None of the values below was calculated or measured; each is a machine-learned estimate of what the named method would yield. Some random noise has been added.

Going by ML-r2SCAN, the bulk-to-interface segregation energy for Zn at a site normally held by Si located at the Si(001)/Cr3Si boundary (remark: an idealized interface) should be -2.8 eV.
With ML-r2SCAN, the dopant segregation energy (best interface site relative to the semiconductor interior, negative if the interface is preferred) for one Al atom in an interstitial position at the interface between RuZn3 and Si(001) (remark: an idealized interface) is -2.05 eV.
For a single Ge atom replacing Si where HfW2 meets Si(110) (remark: an idealized interface), ML-r2SCAN gives the interface segregation energy (lowest-energy interface site minus semiconductor bulk site) as -0.15 eV.
Result for Sb (arsenic type) on SiGe(001) with an interstitial Co atom at the interface (remark: an idealized interface), ML-r2SCAN level, interface segregation energy (lowest-energy interface site minus semiconductor bulk site): -1.3 eV.
When interstitial Co in the interfacial region of ErSi/Ge(001) (remark: an idealized interface) is treated with ML-r2SCAN, the interfacial segregation energy is -2.2 eV.
